Neural-network predictions for possibly hypothetical materials (not calculations):

Within ML-r2SCAN+rVV10, SiYOx glass (Si:Y = 58:42) (remark: a learned potential made the glass) is found to have a formation energy of -3.36 eV per atom.

Hg2GeSnP4 in I-4 was studied in ML-r²SCAN, where its clamped-ion dielectric permittivity ε(∞) equals 15.0.

InHfOx glass (In:Hf = 91:9) was studied in ML-r2SCAN+rVV10 (remark: a learned potential made the glass), where its density equals 7.16 g/cc.

SiMgPBOx glass (Si:Mg:P:B = 55:20:13:12) was studied in ML-r²SCAN (remark: a learned potential made the glass), where its static k value equals 4.75.

Within ML-r2SCAN+rVV10, amorphous Si62P27Ga11 oxide (remark: a learned potential made the glass) is found to have a Young modulus of 59 GPa.

Na4NH in I41/a was studied in ML-r²SCAN (remark: without LO-TO splitting), where its ω_max(Γ) equals 856 cm-1.

orthorhombic MgGa2GeO6 in Aea2, No. 41 was studied in ML-HSE06, on the structure from r2SCAN, where its clamped-ion dielectric permittivity ε(∞) equals 3.16.

The (110) face of orthorhombic BaSr2Ga2 in Cmc2_1, No. 36 was studied in ML-r2SCAN+rVV10, where its surface formation energy equals 0.55 J/m^2.

Within an ML model of a dielectric-dependent hybrid with spin–orbit coupling, Ba0.5Ca0.5Zr0.5Hf0.5O3/KTaO3, coherently strained to (001)-oriented K0.5Na0.5Nb0.5Sb0.5O3 (remark: this method failed a lab check) is found to have a ΔE_c (second layer relative to the first layer) of -1.83 eV.

Within ML-HSE06 on a learned potential's paths, Sr migration by the vacancy mechanism in SrZrO3 in R3c (charge: 2, path: the easiest) is found to have a migration barrier E_m of 3.19 eV.

Within ML-r²SCAN, GeYOx glass (Ge:Y = 53:47) (remark: a learned potential made the glass) is found to have a static k value of 13.0.

Within an ML model of a learned potential, Ga–Ge–Se glass (3 at.% Ga, 25 at.% Ge and 72 at.% Se) is found to have a density of 3.95 g/cc.

amorphous Ge24Si12Se64 was studied in ML-r²SCAN (remark: a learned potential made the glass), where its static k value equals 8.4.

Within ML-r2SCAN+rVV10, Ge–Si–Se glass (58 at.% Ge, 14 at.% Si and 28 at.% Se) (remark: a learned potential made the glass) is found to have a density of 4.62 g/cc.

The (010) face of monoclinic KSr(NH2)3 in P2_1/c, No. 14 (from the bulk band edges) was studied in ML-r²SCAN, where its valence band maximum below the vacuum level equals 3.67 eV.

Si0.59375Ge0.28125Sn0.125/Sn0.0625Si0.9375, coherently strained to (110)-oriented Si was studied in ML-HSE06 with spin–orbit coupling (remark: this method failed a lab check), where its ΔE_v (first layer relative to the second layer) equals 0.48 eV.